None of the values below was calculated or measured; each is a machine-learned estimate of what the named method would yield. Some random noise has been added.

Within surrogate HSE06, the neutral-pair binding energy (positive when the pair is more stable than its separate neutral parts) for substitutional As and Fe on the Si sublattice on neighbouring sites in Si (Fd-3m) comes to 1.69 eV.
The defect binding energy (pair and separate parts all uncharged, positive means bound) that surrogate HSE06 assigns to Si (Fd-3m) containing N substituting for Si and an extra N atom between lattice sites as nearest neighbours is about 2.38 eV.
Evaluating the defect-pair binding energy (all species neutral, positive for attraction) for silicon containing one Pd atom in an interstitial position and an interstitial Ti atom as nearest neighbours with surrogate HSE06 gives about 1.3 eV.
Surrogate HSE06 puts the neutral-pair binding energy (positive when the pair is more stable than its separate neutral parts) for N at a site normally held by Ge with substitutional C on the Ge site as its nearest neighbour in germanium at 0.37 eV.
Q: What is the surrogate HSE06 total binding energy for a vacant site bordered by one Sn and one P in substitutional positions in Ge (Fd-3m) (remark: all defects neutral)? A: 1.8 eV.
At the surrogate HSE06 level, the neutral complex binding energy for Ge (Fd-3m) containing substitutional Co and Cr on the Ge sublattice as nearest neighbours is 1.02 eV.
Our surrogate HSE06 estimate of the defect-pair binding energy (all species neutral, positive for attraction) for Mn at a site normally held by Ge with interstitial vanadium as its nearest neighbour in SiGe (F-43m) is 2.8 eV.
For the pair binding strength (energy by which the neutral pair lies below its separate neutral constituents) of the Ni-on-Si substitution in the first coordination shell of a single Co interstitial in SiGe, surrogate HSE06 yields 1.74 eV.
